About these data: all values are estimated by a machine-learned model of the named method and are neither calculated nor measured. Some random noise has been added.

As for the Be_Si substitutional defect at the plane of contact between Nb (bcc) and Si(110) (remark: an idealized interface), the interface segregation energy (lowest-energy interface site minus semiconductor bulk site) with estimated r2SCAN comes out at -2.53 eV.
The estimated r2SCAN value of the bulk-to-interface transfer energy (dopant energy at the best interface site minus that in the semiconductor) for the Fe_i defect at the Ti3Pt5/Si(110) interface (remark: an idealized interface) is about -1.88 eV.
Within estimated r2SCAN, the interface segregation energy (referenced to the dopant inside the semiconductor, negative if the best interface site attracts it) for sulfur on a host lattice site at an interface site in the Ga/Ge(001) stack (remark: an idealized interface) comes to -2.6 eV.
In the case of the tin-on-Si substitution where Ir (fcc) meets Si(111) (remark: an idealized interface), the segregation energy (energy change on moving the dopant from inside the semiconductor to its most stable interface site) from estimated r2SCAN is -0.3 eV.
The estimated r2SCAN result for the interface segregation energy (referenced to the dopant inside the semiconductor, negative if the best interface site attracts it) of one gallium atom in place of a host Ge atom at the boundary between Ge(110) and a film of HfGe (remark: an idealized interface) is -0.4 eV.
For one hydrogen atom in an interstitial position at the interface between Cr and Si(001) (remark: an idealized interface), the estimated r2SCAN best-site segregation energy is about -1.2 eV.
The short answer is that the estimated r2SCAN interfacial segregation energy for an interstitial chromium atom at the Cr/Ge(001) interface (remark: an idealized interface) is about -3.7 eV.
If estimated r2SCAN is used for substitutional tellurium in the interfacial region of PtGe (MnP type)/Si(001) (remark: an idealized interface), the resulting segregation energy (dopant energy at the best interface site minus that inside the semiconductor) is -1.70 eV.
The estimated r2SCAN interfacial dopant segregation energy for Pt2Sn3 on Si(001) with zinc substituting for Si at the interface (remark: an idealized interface) is about -1.96 eV.
What does estimated r2SCAN give for the interface segregation energy (lowest-energy interface site minus semiconductor bulk site) of an interface between ScSi (CrB type) and Ge(001) containing the cobalt interstitial (remark: an idealized interface)? about -2.7 eV.
The energy of segregation (dopant at the optimal interface site minus dopant in the semiconductor) for one tin atom in place of a host Ge atom where Li (bcc) meets Ge(110) (remark: an idealized interface), according to estimated r2SCAN, is 0.0 eV.
Evaluating the segregation energy per atom (most stable interface position minus a position inside the semiconductor) for sulfur at a site normally held by Si at the interface of Ti2In5 on Si(001) (remark: an idealized interface) with estimated r2SCAN gives -3.2 eV.
The value we adopt for the estimated r2SCAN dopant segregation energy of an interstitial carbon atom at the boundary between Si(110) and a film of Mo3Ge (A15) (remark: an idealized interface) is -2.02 eV.
System: a substitutional gallium atom at the buried interface of Ni2B (relaxed from COD 1511265)-covered Si(111) (remark: an idealized interface); functional: estimated r2SCAN; interfacial segregation energy (energy at the preferred interface site, taking the semiconductor interior as zero): -1.04 eV.
